Q: What does ML-r2SCAN give for the gadolinium cobalt aluminum sulfide Gd<sub>3</sub>CoAlS<sub>7</sub> (P6<sub>3</sub>)?
A: The clamped-ion permittivity ε<sub>∞</sub> computed with the r2SCAN functional is 7.07.

Q: What does ML-HSE06 give for the Be2 Cd2 Se3 Te1(30-1) surface (C2) (from the bulk band edges)?
A: The ionization energy is 6.08 eV.

Task: estimate the ML-r2SCAN+D3 result for As<sub>11</sub>Ge<sub>45</sub>S<sub>44</sub> glass (remark: a learned potential made the glass).
Answer: estimated bandgap energy with band tails omitted 1.55 eV

Q: What does ML-r2SCAN with HSE06 band edges give for a H interstitial in yttrium gold antimonide Y<sub>3</sub>Au<sub>3</sub>Sb<sub>4</sub> (I-43d) (remark: further charges may be stable)?
A: The E(+/0) - E<sub>VBM</sub> is 0.91 eV.

Task: estimate the ML-r2SCAN+rVV10 result for B2 K2 Se7 (C2/c).
Answer: electron effective mass 0.88 m_e

Task: estimate the ML-PBEsol result for the praseodymium iron cobalt silicide Pr<sub>3</sub>Fe<sub>15</sub>CoSi<sub>9</sub> (Cccm).
Answer: formation energy from the elements -0.48 eV per atom

Q: What does ML-r2SCAN give for Hf2OAlN (Cmcm)?
A: The ħω_p is 3.80 eV.

Q: What does ML-r2SCAN+D4 give for the H1 O4 Sb1 Sc4(041) surface (Cmmm)?
A: The ionization energy is 3.81 eV.